Calculated results with some random noise added

1. zinc-blende GaAs, Be_Ga substitution paired with a H interstitial: approximate HSE06 binding energy in the neutral charge state 2.2 eV